| formula | space group | theory | solar absorptance of an opaque sample [%] |
|---|---|---|---|
| NbTi2MgGe4 | Pnma | ML-r2SCAN | 46.8 |
| ordered Ta0.2Nb0.8Rh | P4/mmm | ML-r2SCAN | 33.9 |